{"compound": "hafnium tantalum niobium carbide Hf3Ta14Nb3C12", "space_group": "P-3m1", "method": "ML-DFT (r2SCAN)", "formation energy [eV per atom]": -0.76}
{"compound": "W3N/amorphous ZrO2 stack", "method": "ML-DFT (r2SCAN)", "remark": "a learned potential made the glass", "unrelaxed work of separation [J/m²]": 2.70}
{"compound": "C12H28N4O2As2", "space_group": "P-1", "method": "ML-r2SCAN+rVV10", "mean electron effective mass [electron masses]": 3.3}
{"compound": "Cs2K4AsClO5", "space_group": "P-1", "method": "ML-r2SCAN+rVV10", "predicted band gap [eV]": 3.03}
{"compound": "RbBa3TlGe3S8", "space_group": "P21/c", "method": "ML-hybrid DFT (HSE06)", "electronic permittivity": 5.03}
{"compound": "bilayer TaCoTe3", "method": "ML-r2SCAN+rVV10", "remark": "this method failed a lab check", "work of separation [J/m²]": 0.339}
{"compound": "lanthanum silver arsenide LaAgAs2", "space_group": "P4/nmm", "system": "(112) slab", "method": "ML-RPBE", "adsorption energy of O by RPBE [eV]": -0.13}
{"compound": "film of Mo3Si on AlGaN2(10-10)", "method": "ML-r2SCAN with HSE06 band edges", "remark": "this method failed a lab check", "electron barrier [eV]": 1.75}
{"compound": "Pr3Pd4Bi2As2", "space_group": "P-3m1", "method": "ML-DFT (r2SCAN)", "formation energy [eV per atom]": -0.97}
{"compound": "yttrium nitride Y2N3", "space_group": "Pnma", "system": "nitrogen hopping between interstitial positions, path: the easiest", "method": "ML-r2SCAN on a learned potential's paths", "migration barrier [eV]": 0.91}
{"compound": "plutonium titanium fluoride Pu2TiF8", "space_group": "C2/m", "method": "ML-r2SCAN+U and HSE06", "static dielectric constant": 10.6}
{"compound": "CaCo3(CO3)4", "space_group": "P1", "method": "ML-r2SCAN+U", "predicted band gap [eV]": 3.47}